Machine-learning estimates, not calculations

| Compound | Space group | System | Functional | Remark | Result |
|---|---|---|---|---|---|
| HfO2 | Pca21 | Ca on Hf's site next to interstitial N | ML-DFT-HSE06 | - | binding energy (positive if they attract) (Ca_Hf(-2) + N_i(-1) → Ca_Hf–N_i(-3)) -0.1 eV |
| HfZrO4 | Pc | Sc on Hf's site next to interstitial O, an ordered alloy | ML-estimated DFT-HSE06 | shallow levels aren't counted | transition level above valence band (+2/+1) 0.62 eV |